# Approximate values from a learned model for materials that may not exist (not first-principles results)

[ML-r²SCAN+U] Mg2MnMoO6 (P1), 300 K: isochoric heat capacity = 2.96 MJ/(m³ K)
[ML-r²SCAN+rVV10] ordered BaTe0.5S2.5 (Cm), 300 K: isochoric heat capacity = 1.37 MJ/(m³ K)